A fitted model's guesses (not calculations):

FN<sub>16</sub>Si<sub>8</sub>W<sub>4</sub> (20-21) surface (P6<sub>3</sub>/mmc) by ML-r2SCAN meta-GGA → surface energy 2.30 J/m²
Ti4Mg2In3 (C2/m) by ML-r2SCAN meta-GGA → plasma frequency 1.75 eV
a-Ge–Sb–Se (4 at.% Ge, 14 at.% Sb and 82 at.% Se) by ML-r²SCAN+rVV10 (remark: a learned potential made the glass) → density 4.59 g/cm³
a-Ge–Si–Te (27 at.% Ge, 11 at.% Si and 62 at.% Te) by ML-r²SCAN+D3 (remark: a learned potential made the glass) → formation energy 0.05 eV/atom
ZrMo<sub>2</sub>/CdTe(110) Schottky junction by ML-r²SCAN with HSE06 band edges (remark: this method failed a lab check) → electron barrier -0.06 eV
a-AlSiHfO<sub>x</sub> (Al:Si:Hf = 59:28:13) by ML-r²SCAN+rVV10 (remark: a learned potential made the glass) → formation energy -3.19 eV/atom
Pt<sub>12</sub>SbY<sub>3</sub> (111) surface (P4/mmm) by ML-DFT (PBEsol) → surface energy 1.74 J/m²
Ca8As4Br3Cl (R-3m), neutral Cl vacancy, Cl-rich by ML-r²SCAN+rVV10 → defect formation energy 4.72 eV
ClF<sub>3</sub>Sn<sub>2</sub> (P2<sub>1</sub>3) by ML-r2SCAN meta-GGA → predicted band gap 4.02 eV
C<sub>17</sub>H<sub>9</sub>Cl<sub>2</sub>NO<sub>3</sub>Pb (P-1) by ML-r²SCAN+rVV10 → bulk modulus 15.9 GPa
tetragonal ZnF<sub>2</sub>(110)/orthorhombic LiC(101) junction by ML-r²SCAN+rVV10 with HSE06 band edges → valence offset (film less substrate) -2.62 eV
CaF<sub>12</sub>MnPb<sub>2</sub>Sr<sub>2</sub> (I4<sub>1</sub>/a) by ML-r²SCAN+rVV10 → shear modulus 25.1 GPa
α-In<sub>2</sub>Se<sub>3</sub> monolayer (octahedral In down) on a HfN(100) electrode by ML-r²SCAN+rVV10 → unrelaxed work of separation 2.49 J/m²
AsTe<sub>3</sub>Y<sub>4</sub> (Pm-3m), neutral vacant yttrium site, Y-rich by ML-r²SCAN+rVV10 → defect formation energy 0.41 eV
BaGaGeSr (P3m1) by ML-r2SCAN meta-GGA → shear modulus 18.6 GPa
N<sub>3</sub>Rb<sub>3</sub>Tc (P2<sub>1</sub>/c) by ML-r2SCAN meta-GGA → hole mass 8.7 m_e